Estimates for ideal, clean interfaces

Calculations on cubic AlP (100) covered by monoclinic BiSe<sub>2</sub> (100) with ML-predicted r2SCAN+rVV10 yield a work of separation per unit area of 1.17 J/m2.
With ML-predicted r2SCAN+rVV10, we obtain for P4/mmm PdHg(111) on Pm-3m SrMg(100) a work of separation per unit area of 2.84 J/m2.